Machine-learning estimates, not calculations

Task: estimate the ML-r2SCAN+rVV10 result for Pm-3m NdCd(100) on Cmcm VB(001).
Answer: separation work 3.44 J/m²

Task: estimate the ML-r2SCAN+rVV10 result for LaMg(110) on top of Pt₆Si₅(001).
Answer: separation work 3.36 J/m²

Task: estimate the ML-r2SCAN+rVV10 result for PbTe(111) on top of CsS(010).
Answer: separation work 0.31 J/m²

Q: What does ML-r2SCAN+rVV10 give for Sr(111) bonded to YVO₄(100) (remark: this method failed a lab check: a work of adhesion's change between two substrates)?
A: The ideal work of separation (W_sep) is 1.34 J/m².

Task: estimate the ML-r2SCAN+rVV10 result for hexagonal Co(10-10) on top of ScSe(100).
Answer: separation work 2.6 J/m²

Q: What does ML-r2SCAN+rVV10 give for Nb₂C(100) on top of Mo₃Te₄(10-11)?
A: The separation work is 2.32 J/m².

Q: What does ML-r2SCAN+rVV10 give for CaGeN₂(110) on top of NdAlO₃(10-14)?
A: The separation work is 1.48 J/m².

Task: estimate the ML-r2SCAN+rVV10 result for TiRu(110) on top of KI(100) (remark: this method failed a lab check: work of separation).
Answer: separation work 0.58 J/m²

Q: What does ML-r2SCAN+rVV10 give for Yb₃Si₅(10-11) on top of ScB₂(0001)?
A: The separation work is 3.16 J/m².

Task: estimate the ML-r2SCAN+rVV10 result for Ir(001) bonded to N-terminated Ti₃AlN(111) (remark: this method has passed no lab check, and failed one on pairs that react).
Answer: ideal work of separation (W_sep) 5.06 J/m²

Task: estimate the ML-r2SCAN+rVV10 result for Rh(111) on top of CdAs₂O₆(10-12) (remark: this method failed a lab check: work of separation).
Answer: separation work 1.59 J/m²

Q: What does ML-r2SCAN+rVV10 give for Im-3m Li(100) on Fm-3m Rh(110)?
A: The separation work is 3.24 J/m².

Q: What does ML-r2SCAN+rVV10 give for PtCoO₂(11-20) on top of InPS₄(100) (remark: this method failed a lab check: work of separation)?
A: The separation work is 0.86 J/m².

Task: estimate the ML-r2SCAN+rVV10 result for ZrTe₅(010) on top of KCuO₂(010) (remark: this method failed a lab check: work of separation).
Answer: separation work 0.19 J/m²

Q: What does ML-r2SCAN+rVV10 give for WSi₂(001) on top of NbTe₄(110)?
A: The separation work is 1.01 J/m².

Q: What does ML-r2SCAN+rVV10 give for TiB₂(0001) on top of LaRhO₃(110) (remark: this method failed a lab check: work of separation)?
A: The separation work is 5.01 J/m².